crystal; symmetry; theory; double refraction
GaPZn; P21; ML-r2SCAN and r2SCAN+rVV10; 0.229
O6RaV2; P-62m, hexagonal; ML-LDA, of the electrons alone, at long wavelengths; 0.392
Se4SiSr2; P21/m, monoclinic; ML-DFT-HSE06; 0.045
P2S8V3; Pmm2, orthorhombic; ML-r2SCAN+U and HSE06; 0.559
AlBa3Cl3F6; P63/m, hexagonal; ML-DFT-HSE06; 0.025
GeO8Ti3; P3221, trigonal; ML-r2SCAN, of the electrons alone, at long wavelengths; 0.042
Bi2Lu9O24Rh3Sr9; P21, monoclinic; ML-r2SCAN and HSE06; 0.229
CdLi2S4Sn; Pmn21, orthorhombic; ML-r2SCAN, of the electrons alone, at long wavelengths; 0.068
Gd2YTl3O6; R-3m; ML-DFT-HSE06; 0.084
Ga2N4SrZr; P3121, trigonal; ML-r2SCAN, of the electrons alone, at long wavelengths; 0.042
At3LiZn; P-1, triclinic; ML-r2SCAN and r2SCAN+rVV10; 0.069
AlLa2Na3O6; P-1, triclinic; ML-DFT-r2SCAN; 0.062
Bi2In4Mg3Se12; C2/m, monoclinic; ML-DFT-HSE06; 0.258
B2MnNiO5; P6/mmm, hexagonal; ML-DFT-HSE06; 0.086
B3Ca4NaO9; Ama2, orthorhombic; ML-DFT-HSE06; 0.031
HoRbS2; R-3m, rhombohedral; ML-r2SCAN and r2SCAN+rVV10; 0.200
Ba3SnGe2O9; P-1; ML-DFT-r2SCAN; 0.028
Fe5Ge6Bi5Te4O35; Cc; ML-DFT-HSE06; 0.098
Fe2K3MoO9Pt; Fddd, orthorhombic; ML-DFT-HSE06; 0.289
SbBO3; Cc; ML-HSE06, of the electrons alone, at long wavelengths; 0.149
sodium aluminate; P21/c, monoclinic; ML-PBEsol, of the electrons alone, at long wavelengths; 0.014
Mg6O8Ti; Cmcm, orthorhombic; ML-DFT-HSE06; 0.028
BaCa3GeN4; Cm, monoclinic; ML-DFT-HSE06; 0.068
Bi5Nb3O15; Pnc2; ML-HSE06, on the structure from r2SCAN, of the electrons alone, at long wavelengths; 0.104
trifluoramine oxide; P63mc, hexagonal; ML-DFT-HSE06; 0.043
cadmium pyrotantalate; C2/m, monoclinic; ML-DFT-r2SCAN; 0.061
SnSeS; Ima2; ML-r2SCAN and r2SCAN+rVV10; 0.350
B7H2N7NaO2P; P-1, triclinic; ML-DFT-HSE06; 0.186
NaScSe3Sr; P21/m, monoclinic; ML-DFT-r2SCAN; 0.223
Bi3O21P2Rb3Sr7; R3m, rhombohedral; ML-DFT-r2SCAN; 0.027
CuMg2(PO4)2; P-1; ML-DFT-HSE06; 0.098
sodium thioarsenite; P213, cubic; ML-DFT-HSE06; 0.000